Formula, Space group, Case, Method, Remark, Result
GaP0.1875Sb0.8125/In0.8125Al0.1875P0.75Sb0.25 heterojunction (substrate: In0.125Al0.875Sb(001)), -, -, ML-HSE06 with spin–orbit coupling, this method failed a lab check, valence band offset E_v(GaP0.1875Sb0.8125) − E_v(In0.8125Al0.1875P0.75Sb0.25) 0.47 eV
magnesium monosulfide, P63/mmc, P_S defect, "an ML model of the study of a defect (r2SCAN, against HSE06's band edges)", further charges may be stable, ΔH_f of the defect at E_F = E_VBM + E_g/2 in its most favorable growth limit 0.98 eV